Surrogate-model predictions

Au (001) on top of Al-terminated 211 MAX-structured Ta$_{2}$AlC (0001) by ML-r²SCAN+rVV10 (remark: this method has passed no lab check, and failed one on pairs that react) => work of separation 3.5 J/m²
Cmcm ZrSi (111) on P6$_{3}$/mmc Er (10$\bar{1}$0) by ML-r²SCAN+rVV10 => work of separation 2.7 J/m²
R$\bar{3}$c LaCuO$_{3}$ (11$\bar{2}$0) on Cc Ga$_{2}$Se$_{3}$ (010) by ML-r²SCAN+rVV10 (remark: this method failed a lab check: work of separation) => work of separation 1.1 J/m²
Pmmn TaNi3(010) on P4/nmm NaMgAs(001) by ML-r²SCAN+rVV10 (remark: this method failed a lab check: work of separation) => work of separation 2 J/m²
Aem2 Ta$_{3}$S$_{2}$ (010) on I4$_{1}$/amd YSi$_{2}$ (001) by ML-r²SCAN+rVV10 => work of separation 0.4 J/m²
P6$_{3}$/mmc Ti$_{3}$SiC$_{2}$ (0001) on I4/mmm NbPd$_{3}$ (001) by ML-r²SCAN+rVV10 => work of separation 4.8 J/m²
Im$\bar{3}$m W (100) on Fm$\bar{3}$m NaCl (100) by ML-r²SCAN+rVV10 (remark: this method failed a lab check: work of separation) => work of separation 0.5 J/m²
P6$_{3}$/mmc Ti$_{2}$AlC (0001) on P$\bar{3}$m1 ZrS$_{2}$ (0001) by ML-r²SCAN+rVV10 (remark: this method failed a lab check: work of separation) => work of separation 2.8 J/m²